Learned estimates of DFT results for real and hypothetical materials

According to ML-r2SCAN+rVV10 with HSE06 band edges, α-In₂Se₃ monolayer (tetrahedral In down) in contact with WSi₂(110) (remark: this method failed a lab check) has an electron barrier of 0.15 eV.

At the ML-r2SCAN+rVV10 with HSE06 band edges level, monolayer GaSe on ZrSiS (remark: this method failed a lab check) shows an electron barrier of 1.49 eV.

According to ML-r2SCAN+rVV10 with HSE06 band edges, WSi₂N₄ monolayer in contact with NbSe₂ (remark: this method failed a lab check) has an electron barrier of 2.36 eV.

At the ML-r2SCAN+rVV10 with HSE06 band edges level, ZrS₃ monolayer in contact with Sb(0001) (remark: this method failed a lab check) shows an electron barrier of 0.13 eV.

According to ML-r2SCAN+rVV10 with HSE06 band edges, monolayer WS2 on Mg(0001) (remark: this method failed a lab check) has an electron barrier of 0.45 eV.

At the ML-r2SCAN+rVV10 with HSE06 band edges level, ZrSe₂ monolayer in contact with TaN(110) (remark: this method failed a lab check) shows an electron barrier of 0.25 eV.

At the ML-r2SCAN+rVV10 with HSE06 band edges level, PtSe₂ monolayer in contact with CoSi₂(110) (remark: this method failed a lab check) shows an electron barrier of 0.95 eV.

According to ML-r2SCAN+rVV10 with HSE06 band edges, WS₂ monolayer in contact with Cu(110) (remark: this method failed a lab check) has an electron barrier of 0.56 eV.